Provenance: each value below was estimated by a machine-learned model emulating the named method, and none was calculated or measured. Some random noise has been added.

At the ML-predicted hybrid DFT (HSE06) level, the binding energy of the complex (neutral defects, energy released on pairing) for Br on Ge's site next to Cd on Ge's site in diamond-cubic Ge (Fd-3m) is about 2.2 eV.
The ML-predicted r²SCAN+rVV10 value of the work of adhesion (energy per area to part the interface into relaxed surfaces, leaving the impurity where the energy is lower) for Nb(110) on TiO2-terminated BaTiO3(001) with 7.4 N atoms per square nanometre between them (remark: this method failed a lab check: a work of adhesion's change between two substrates) is 2.4 J m⁻².
For a single Cu interstitial at the interface of Ge(001) with an overlayer of YPb3 (remark: an idealized interface), we find the ML-predicted DFT (r2SCAN) best-site segregation energy to be -1.6 eV.
The entry for AgMg(110) bonded to ZnTiO3(0001) with F at 2/3 monolayer coverage in between (remark: this method failed a lab check: a work of adhesion's change between two substrates) records the ML-predicted r²SCAN+rVV10 film-substrate work of separation (including relaxation, with the impurity remaining on the surface where it is more stable) as 1.2 J m⁻².
ML-predicted DFT (r2SCAN) interface segregation energy for a single Fe interstitial at the buried interface of amorphous Al0.8Y0.2O1.5-covered Ge(001) (remark: an idealized interface; a learned potential made the glass): -1.0 eV.
In ML-predicted DFT (r2SCAN), the interfacial segregation energy (energy at the preferred interface site, taking the semiconductor interior as zero) associated with substitutional Sb placed at the amorphous Sc0.8Y0.2O1.5-on-Si(001) interface (remark: an idealized interface; a learned potential made the glass) is -0.4 eV.
